Output of a DFT surrogate for possibly hypothetical materials

compound, symmetry, case, theory, remark, result
rock salt-type VN(110) covered by Cu(001), -, -, ML-r2SCAN+rVV10, -, separation between the metal and substrate slabs 1.89 Å
trigonal Sr3Mg2Cu2Sb4, "P-3m1, #164", -, ML-r2SCAN meta-GGA, -, r2SCAN band gap without spin-orbit coupling 0.44 eV
orthorhombic Mg3AlP3, "Cmce, #64", "Al self-interstitial (Al_i), in the growth limit that most favours this defect", ML-r2SCAN+rVV10 with HSE06 band edges, further charges may be stable, energy of formation for net charge 0 with the electron chemical potential at the VBM 3.15 eV
Sr2AlIn3Sn2Au, P-4m2, -, ML-r2SCAN meta-GGA, -, dielectric loss factor ε″ at 633 nm wavelength 27.0